# Output of a DFT surrogate for possibly hypothetical materials (not simulated directly)

1. LiCoSiO$_4$ (space group Imma, No. 74): ML-r²SCAN shear modulus 125 GPa